Approximate values from a learned model (not simulated directly).

Fm-3m SrS(100) on Cmcm SnSe(010) | ML-r2SCAN+rVV10 with HSE06 band edges | Ev(SrS) - Ev(SnSe) -1.4 eV
As2 Ga2 O12 Pb1 Sr3 (3-1-21) (R-3) | ML-r²SCAN | specific surface energy 1.0 J/m2